Surrogate-model predictions

Q: What does ML-predicted HSE06 give for In at a Hf site next to interstitial Ni in monoclinic HfO2 (remark: shallow levels aren't counted)?
A: The energy of the +1/0 transition above the valence band top is 2.51 eV.

Q: What does ML-estimated HSE06 give for a single H interstitial next to I substituting for O in bixbyite In2O3 (remark: shallow levels aren't counted)?
A: The transition level for +4/+2 relative to the VBM is 0.28 eV.

Task: estimate the ML-HSE06 result for La on the Al sublattice as a nearest neighbour of the F interstitial in α-Al2O3 (remark: shallow levels aren't counted).
Answer: (+2/+1) level measured from the valence band maximum 0.35 eV

Task: estimate the ML-estimated HSE06 result for the first-neighbour pair formed by the As_Se substitutional defect and an extra N atom between lattice sites in bulk 2H-WSe2.
Answer: binding energy for all-neutral constituents 1.39 eV

Task: estimate the ML-HSE06 result for a complex of P substituting for O and substitutional Ti on the Cu sublattice in cuprite Cu2O (remark: shallow levels aren't counted).
Answer: +1/0 charge-state transition energy above the VBM 0.23 eV

Task: estimate the surrogate HSE06 result for P at a site normally held by Ga as a nearest neighbour of S substituting for As in zinc-blende GaAs (F-43m).
Answer: binding energy (positive if they attract) (P_Ga(0) + S_As(+1) → P_Ga–S_As(+1)) 0.84 eV

Task: estimate the ML-estimated HSE06 result for a Cl atom occupying an O site paired with a V_O vacancy in quartz-type GeO2.
Answer: Fermi-level-dependent binding energy at the host's own trapped hole's level -0.75 eV

Task: estimate the ML-predicted r2SCAN result for the +2 state of interstitially diffusing W in GaSb (F-43m) (zinc-blende).
Answer: kinetic barrier to long-range diffusion 1.1 eV

Task: estimate the ML-HSE06 result for mobile interstitial Pd [+2] in BN (hexagonal).
Answer: diffusion barrier 0.51 eV

Q: What does surrogate HSE06 give for Mo_int(+1) in Y3Al5O12 (garnet)?
A: The rate-limiting migration barrier is 1.07 eV.

Q: What does ML-HSE06 give for Sn on Ti's site next to interstitial N in rutile TiO2 (P42/mnm) (remark: shallow levels aren't counted)?
A: The thermodynamic +4/+3 level above the valence band is 0.4 eV.

Task: estimate the estimated HSE06 hybrid DFT result for diffusion of interstitial vanadium in wurtzite beryllia (P6_3mc, #186) (5+ charge state).
Answer: migration barrier 2.92 eV